Estimated by a model fitted to DFT

BeTe (100) covered by Cu2ZnSnSe4 (100) / estimated r2SCAN+rVV10 / interfacial work of separation: 1.32 J m-2
CsAgO (100) covered by MoSe2 (0001) / estimated r2SCAN+rVV10 / interfacial work of separation: 0.2 J m-2
P63/mmc InGaO3(0001) on P63mc ZnO(11-20) / estimated r2SCAN+rVV10 / interfacial work of separation: 1.79 J m-2
CuPd(110) on AlN(11−20) (wurtzite structure) / estimated r2SCAN+rVV10 (remark: this method failed its lab check) / interfacial work of separation: 2.2 J m-2
TaP (103) covered by ThNi2 (10-11) / estimated r2SCAN+rVV10 / interfacial work of separation: 3.11 J m-2
SrMg2Bi2 (10-11) covered by TlAgTe (001) / estimated r2SCAN+rVV10 / interfacial work of separation: 0.67 J m-2
Pm-3m RuAl(110) on P4/mmm Sr2Nb5O9(001) / estimated r2SCAN+rVV10 / interfacial work of separation: 1.85 J m-2
Hf3Te2 (001) covered by YNi2 (111) / estimated r2SCAN+rVV10 / interfacial work of separation: 1.52 J m-2
Im-3m Cr(100) on Pm-3m RuAl(111) / estimated r2SCAN+rVV10 / interfacial work of separation: 4.93 J m-2
trigonal SiO2 (10-10) covered by Ra (110) / estimated r2SCAN+rVV10 (remark: this method failed a lab check: work of separation) / interfacial work of separation: 2.6 J m-2
TiRu (100) covered by V3B4 (001) / estimated r2SCAN+rVV10 / interfacial work of separation: 6.88 J m-2
Pm-3n Mo3Si(100) on Fm-3m NaF(100) / estimated r2SCAN+rVV10 (remark: this method failed a lab check: work of separation) / interfacial work of separation: 0.64 J m-2
TaGe2 (0001) covered by IrSi (101) / estimated r2SCAN+rVV10 / interfacial work of separation: 2.96 J m-2
AgMg (110) on Ni2Si (100) (Co2Si type) / estimated r2SCAN+rVV10 (remark: this method has passed no lab check, and failed one on pairs that react) / interfacial work of separation: 2.51 J m-2
Pm-3m TbZn(110) on Fm-3m Ir(111) / estimated r2SCAN+rVV10 / interfacial work of separation: 4.29 J m-2
HfSe3 (001) covered by RuTe2 (110) / estimated r2SCAN+rVV10 / interfacial work of separation: 0.36 J m-2